Estimates, from a fitted model

# ML-estimated lattice part of the thermal conductivity [W m⁻¹ K⁻¹]; ML-estimated Debye temperature θ_D [K]; ML-estimated formation enthalpy [eV atom⁻¹]; ML-estimated bulk modulus B [gigapascals]; ML-estimated thermal conductivity κ [W m⁻¹ K⁻¹]
VFe₁.₀₅Sb₀.₈Si₀.₂, 11.0, 380, -0.26, 137, 8.9
Sr₃Ga₀.₉₅Al₀.₀₅Sb₃, 1.00, 215, -0.97, 36.6, 1.05
GeSb₂, 3.12, 214, -0.03, 40.2, 8.8
Ce₀.₉₁Fe₃.₉Co₀.₁Ge₁₁.₉₇ (Im-3, No. 204), 2.36, 376, -0.21, 110, 2.36
Cd5In2Sb6, 1.03, 172, -0.08, 43.9, 1.67
SnSiO4, 19.0, 571, -2.50, 133, 19.6
Ag₂NbO₃, 1.86, 253, -1.58, 98, 1.01
AlGeSe₃, 3.09, 218, -0.69, 40.8, 2.08
CeAsS, 4.29, 300, -1.79, 84, 2.11
Cd₃Mg₂Ca₇Sb₈, 1.22, 244, -0.84, 41.5, 1.33
Cu0.005Ag0.005Bi2Te3, 0.99, 160, -0.16, 33.6, 1.43
SbInTe₃, 0.491, 150, -0.24, 33.4, 0.52
Nb₄.₂₉₃Ta₀.₄₇₇Te₄, 3.75, 241, -0.45, 74, 3.13
OsSi₂S, 16.0, 410, -0.49, 162, 12.3
Yb2SnP2, 3.54, 241, -1.10, 71, 9.5
Bi₂CdTm₂S₇, 1.03, 228, -1.16, 56, 0.68
CaCo2Sb2, 3.74, 256, -0.45, 63, 14.7
GeBi₃InTe₇, 0.454, 155, -0.25, 36.5, 0.55
IrNa₂S₃, 4.66, 285, -0.87, 57, 3.01
AlAgGeS₄, 1.93, 270, -0.73, 41.9, 0.84
Fe₁.₈₈Co₀.₁₂HgSnTe₄, 0.85, 162, -0.18, 35.4, 1.24
La₃Sb₅Ta, 1.61, 224, -1.03, 70, 8.5
RuGe0.1Sb2Te0.9, 1.33, 237, -0.28, 78, 2.08
BiYb₃As, 1.80, 185, -1.17, 53, 1.18
Pt₁.₄₅Mg₀.₅₈As₀.₂₉₁P₀.₆₇₉, 1.77, 227, -0.62, 160, 7.7
Sr5Al4Sb6 (Pmmn), 1.91, 232, -0.78, 40.3, 2.13
Mn₀.₂₃Fe₀.₇₇As₂, 8.5, 446, -0.26, 120, 5.2
Ag₀.₉₃InZn₀.₀₇Se₂, 0.433, 171, -0.47, 45.7, 0.80
La₀.₄In₀.₆Na₁.₂₅P₂, 1.58, 296, -0.67, 42.1, 1.47
V3Pd2, 10.8, 353, -0.19, 189, 23.1
Rb₀.₉₄K₀.₀₆PrTe₂, 1.44, 168, -1.60, 26.7, 1.38
CoYbAs, 4.89, 258, -0.89, 102, 4.25